Estimates, from a fitted model

ML-estimated thermal conductivity λ [W/(m K)]:
ErMgTl 2.15
Yb2Nb6Si2Te6C3 5.7
Zr₀.₇₉Ti₀.₂₁CoSb 11.6
LaRuSb 5.0
EuZn₂Bi₂ 2.30
Mg₃MoN₄ 11.3
monoclinic K₃LiTe₂ (P2₁/c, monoclinic) 1.37
Nd4Ti3S3O9 2.52